Machine-learning estimates, not calculations

When a cubic CsAu(100)/orthorhombic PdP₂O₆(010) stack is calculated with ML-r2SCAN+rVV10, the W_sep is 0.78 J m-2.
We ran ML-r2SCAN+rVV10 on a tetragonal Y₂BiO₂(001)/trigonal ZrSe₂(0001) stack (remark: this method failed a lab check: work of separation) and found that its W_sep is 2.11 J m-2.
We ran ML-r2SCAN+rVV10 on a cubic TiN(100)/rhombohedral Ge₄As₂Te₇(0001) stack (remark: this method failed a lab check: work of separation) and found that its W_sep is 0.7 J m-2.
When Pa-3 PdSb2(110) on Pm-3n V3Ge(110) is calculated with ML-r2SCAN+rVV10, the W_sep is 3.92 J m-2.
We ran ML-r2SCAN+rVV10 on a cubic SmRh(100)/cubic RbCaF₃(100) stack (remark: this method failed a lab check: work of separation) and found that its W_sep is 1.07 J m-2.
When a tetragonal TiAl₃(001)/hexagonal Ti₅Si₃(10-10) stack is calculated with ML-r2SCAN+rVV10, the W_sep is 3.7 J m-2.
We ran ML-r2SCAN+rVV10 on a cubic Nb₃Pt(110)/hexagonal Mo₂GaC(0001) stack and found that its W_sep is 4.98 J m-2.
When a hexagonal ZrTe(11-20)/trigonal Sb₂Te(0001) stack is calculated with ML-r2SCAN+rVV10, the W_sep is 0.91 J m-2.
When a hexagonal Os(0001)/cubic KMgH₃(110) stack is calculated with ML-r2SCAN+rVV10 (remark: this method failed a lab check: work of separation), the W_sep is 1.72 J m-2.
We ran ML-r2SCAN+rVV10 on Pmmn TaNi3(010) on P-3m1 CaZn2As2(0001) (remark: this method failed a lab check: work of separation) and found that its W_sep is 2.6 J m-2.
When P63/mmc La(0001) on Pnma SrCaSi(101) is calculated with ML-r2SCAN+rVV10 (remark: this method failed a lab check: work of separation), the W_sep is 1.44 J m-2.
When P-3m1 Ag2F(10-10) on Pm-3m LaZn(110) is calculated with ML-r2SCAN+rVV10, the W_sep is 3.09 J m-2.
We ran ML-r2SCAN+rVV10 on a monoclinic Lu₂Si₂O₇(010)/cubic ScN(100) stack and found that its W_sep is 1.47 J m-2.
We ran ML-r2SCAN+rVV10 on Fm-3m Al(111) on Fm-3m PrH2(110) and found that its W_sep is 1.26 J m-2.
When Cmce LaOS(110) on Pbam PbZrO3(011) is calculated with ML-r2SCAN+rVV10, the W_sep is 1.35 J m-2.
We ran ML-r2SCAN+rVV10 on P42/mnm SnO2(101) on I4/mmm Sr4P2O(101) and found that its W_sep is 1.74 J m-2.
We ran ML-r2SCAN+rVV10 on a rhombohedral LaCuO₂(01-12)/triclinic Nb₂Se₉(001) stack and found that its W_sep is 0.38 J m-2.
We ran ML-r2SCAN+rVV10 on an orthorhombic YGe(010)/trigonal Ta₂C(10-10) stack and found that its W_sep is 3.7 J m-2.
We ran ML-r2SCAN+rVV10 on F-43m GaN(110) on R-3c LaAlO3(10-14) and found that its W_sep is 2.4 J m-2.
When a tetragonal V₃S(110)/SiC(100) [F-43m] stack is calculated with ML-r2SCAN+rVV10 (remark: this method failed a lab check: work of separation), the W_sep is 4.84 J m-2.
When a tetragonal TaP(103)/cubic Pd(100) stack is calculated with ML-r2SCAN+rVV10, the W_sep is 3.82 J m-2.
When a hexagonal MoP(10-10)/cubic MgPd(111) stack is calculated with ML-r2SCAN+rVV10, the W_sep is 2.78 J m-2.
We ran ML-r2SCAN+rVV10 on a hexagonal Tc(10-11)/orthorhombic Cs₂S₃(110) stack (remark: this method failed a lab check: work of separation) and found that its W_sep is 1.24 J m-2.
We ran ML-r2SCAN+rVV10 on a cubic Pd(111)/hexagonal WC(10-10) stack and found that its W_sep is 4.35 J m-2.
We ran ML-r2SCAN+rVV10 on Pm-3m TmIn3(100) on I41/amd MoB(001) and found that its W_sep is 2.89 J m-2.
We ran ML-r2SCAN+rVV10 on a cubic Pd₁₆S₇(110)/hexagonal Ti₅Si₃(10-10) stack and found that its W_sep is 4.51 J m-2.
When CuAu(101) on top of Al-terminated Ti₂AlN(0001) (211 MAX structure) is calculated with ML-r2SCAN+rVV10 (remark: this method has passed no lab check, and failed one on pairs that react), the W_sep is 3.06 J m-2.
We ran ML-r2SCAN+rVV10 on a cubic Cu(110)/cubic LuNiSb(110) stack (remark: this method failed a lab check: work of separation) and found that its W_sep is 2.74 J m-2.
We ran ML-r2SCAN+rVV10 on a monoclinic Pt₅Se₄(001)/cubic CsPbF₃(100) stack (remark: this method failed a lab check: work of separation) and found that its W_sep is 0.43 J m-2.
We ran ML-r2SCAN+rVV10 on a cubic YAg(110)/hexagonal ZnO(11-20) stack (remark: this method failed a lab check: work of separation) and found that its W_sep is 2.4 J m-2.
We ran ML-r2SCAN+rVV10 on a rhombohedral Zr₃O(0001)/rhombohedral MgB₉N(0001) stack (remark: this method failed a lab check: work of separation) and found that its W_sep is 3.68 J m-2.
We ran ML-r2SCAN+rVV10 on Al(111) on top of B₂O₃(01−11) (trigonal boria structure) (remark: this method failed a lab check: a work of adhesion's change between two substrates) and found that its W_sep is 0.26 J m-2.